Calculated results with some random noise added

approximate HSE06 gives a Be atom occupying an In site next to O replacing a P atom in zinc-blende InP a (+2/0) level measured from the valence band maximum of 0.32 eV.
approximate HSE06 gives substitutional C on the S site paired with F at a site normally held by S at nearest-neighbour distance in bulk 2H-MoS2 a binding energy (positive if they attract) (C_S(-1) + F_S(-1) → C_S–F_S(-2)) of 1.22 eV.
approximate HSE06 gives the 1NN complex of Ga at a site normally held by Si with substitutional C on the Si site in α-quartz SiO2 (remark: the host may rearrange around C_Si–Ga_Si(+1)) a +1/0 thermodynamic level (from VBM) of 0.95 eV.
approximate HSE06 gives the Mg_Ga-Ga_i pair in β-Ga2O3 [C2/m] a +2/0 ionization level above the VBM of 4.16 eV.